Machine-learning estimates, not calculations

Calculations on O on Si's site next to interstitial O in diamond cubic Si [Fd-3m] with ML-DFT-HSE06 yield a pairing energy for (O_Si–Oᵢ) (q = 0) from O_Si (q = 0) + Oᵢ (q = 0) (energy released on pairing) of 1.31 eV.
Calculations on copper at an interstitial site next to vanadium at an interstitial site in alpha-aluminum oxide with ML-predicted DFT-HSE06 yield a pairing energy for neutral pair from neutral constituents (energy released on pairing) of 2.15 eV.
With ML-estimated DFT-HSE06, we obtain for diffusion of the Lu_Hf-V_Hf complex in monoclinic hafnia [P2₁/c] (q=-5) a migration barrier of 2.96 eV.
Calculations on the (Ge_Sr + Nᵢ) complex in tetragonal STO [I4/mcm] with ML-estimated DFT-HSE06 (remark: shallow levels aren't counted) yield a triple donor level (+2/+3) above Ev of 1.9 eV.
Calculations on Fe on Ga's site next to W on Ga's site in β-Ga2O3 [C2/m] with ML-estimated DFT-HSE06 yield a pairing energy for (Fe_Ga–W_Ga) (q = +3) from Fe_Ga (q = 0) + W_Ga (q = +3) (energy released on pairing) of -0.02 eV.
With ML-estimated DFT-HSE06, we obtain for the (Ca_Ga + Nᵢ) complex in wurtzite gallium(III) nitride (remark: shallow levels aren't counted) a donor level (0/+1) above Ev of 0.96 eV.
Calculations on the (O_C + Sc_Si) complex in 4H-silicon carbide with ML-predicted DFT-HSE06 yield a pairing energy for neutral pair from neutral constituents (energy released on pairing) of 3.86 eV.
Calculations on a silicon-on-arsenic substitution next to vanadium at an interstitial site in ZB gallium(III) arsenide with ML-predicted DFT-HSE06 (remark: shallow levels aren't counted) yield a donor level (0/+1) above Ev of 0.75 eV.